formula, symmetry, system, functional, remark, result
amorphous Si52La35Al13 oxynitride with 68% N, -, -, ML-DFT (r2SCAN), a learned potential made the glass, DC dielectric constant 16.1
amorphous lanthanum yttrium silicon oxide (La0.4Y0.36Si0.24O1.62), -, -, ML-DFT (r2SCAN), a learned potential made the glass, energy of formation -3.47 eV per atom
"a-SiTaON (21.8 at.% Si, 12.8 at.% Ta, 45.1 at.% O and 20.3 at.% N)", -, -, an ML model of a learned potential, -, dens. 4.56 g/cm^3
ZrC(100) contact to monolayer GaS, -, -, ML-r²SCAN+rVV10, -, energy per unit area to separate the interface into unrelaxed slabs 0.50 J m-2
K2Ag4BrClF4, "P21/m, monoclinic", -, ML-r²SCAN+rVV10, -, average electron effective mass 0.49 mₑ
amorphous aluminum silicon boron oxide (Al0.67Si0.23B0.1O1.615), -, -, ML-r²SCAN+rVV10, a learned potential made the glass, dens. 2.82 g/cm^3
LiSc(SeO4)2, I-4, -, ML-DFT (r2SCAN), -, high-frequency dielectric constant ε_∞ (r2SCAN) 3.80
amorphous Si37Sb14S49, -, -, ML-r²SCAN+D3, a learned potential made the glass, predicted gap without tail states 1.97 eV
CaNi2(PO4)2, "R-3, rhombohedral", -, ML-PBEsol+U, -, low-frequency dielectric constant 13.7
FeRhSn, "F-43m, cubic", (100)-oriented surface, ML-DFT (r2SCAN), -, specific surface energy 1.38 J m-2
La7PBr12, "R-3, rhombohedral", -, ML-r²SCAN+rVV10, -, ΔH_f -2.03 eV per atom
amorphous Si68Sr32 oxide, -, -, ML-DFT (r2SCAN), a learned potential made the glass, energy of formation -3.06 eV per atom
"Zr3Nb/a-HfO2, with 7 O/nm² at the interface", -, -, ML-DFT (r2SCAN), a learned potential made the glass, work per unit area to separate the interface without relaxation 3.18 J m-2
GaY2N2, "P21/c, monoclinic", -, ML-HSEsol, -, predicted E_g 0.00 eV
Ti7In, "P21/m, monoclinic", -, ML-DFT (r2SCAN), -, predicted E_g 0.00 eV
a-SiO2/a-HfO2 (oxide layer: 75% Gd + 25% Y), -, -, ML-DFT (r2SCAN), a learned potential made the glass; this method failed a lab check; the HfO2 is largely crystalline, threshold voltage shift -0.439 V